Within ML-r2SCAN, amorphous Sb57Al24Y19 oxide (remark: a learned potential made the glass) is found to have an estimated bandgap with tail states of 2.96 eV.
amorphous Si-La-Ti-O-N (cation ratio Si:La:Ti = 76:18:6, N/(N+O) = 0.2) was studied in ML-r2SCAN (remark: a learned potential made the glass), where its estimated bandgap with tail states equals 2.67 eV.
amorphous Ga–Ge–As–Te–Se (7 at.% Ga, 37 at.% Ge, 12 at.% As, 24 at.% Te and 20 at.% Se) was studied in ML-r²SCAN+D3 (remark: a learned potential made the glass), where its estimated gap without tail states equals 1.19 eV.
Within ML-r²SCAN+D3, amorphous Ga–Ge–Sb–Se (22 at.% Ga, 10 at.% Ge, 17 at.% Sb and 51 at.% Se) (remark: a learned potential made the glass) is found to have an estimated gap without tail states of 1.66 eV.
amorphous Mn79La14Si7 oxide was studied in ML-HSE06 (remark: a learned potential made the glass), where its estimated bandgap with tail states equals 3.69 eV.
amorphous Ga–Sb–Te–Se (12 at.% Ga, 23 at.% Sb, 44 at.% Te and 21 at.% Se) was studied in ML-r²SCAN+D3 (remark: a learned potential made the glass), where its estimated gap without tail states equals 1.13 eV.
Within ML-r2SCAN, amorphous Te-Ta-O-N (cation ratio Te:Ta = 96:4, N/(N+O) = 0.28) (remark: a learned potential made the glass) is found to have an estimated bandgap with tail states of 1.87 eV.
Within ML-HSE06, amorphous Ge–Sb–Te (19 at.% Ge, 31 at.% Sb and 50 at.% Te) (remark: a learned potential made the glass) is found to have an estimated gap without tail states of 1.18 eV.
amorphous Si85Mg15 oxynitride with 30% N was studied in ML-r2SCAN (remark: a learned potential made the glass), where its estimated bandgap with tail states equals 3.63 eV.
amorphous Si–S (19 at.% Si and 81 at.% S) was studied in ML-r²SCAN+D3 (remark: a learned potential made the glass), where its estimated gap without tail states equals 2.77 eV.
amorphous Ge31Si21Se35Te13 was studied in ML-HSE06 (remark: a learned potential made the glass), where its estimated gap without tail states equals 1.77 eV.
Within ML-r²SCAN+D3, amorphous Ge–As–Te (7 at.% Ge, 17 at.% As and 76 at.% Te) (remark: a learned potential made the glass) is found to have an estimated gap without tail states of 0.94 eV.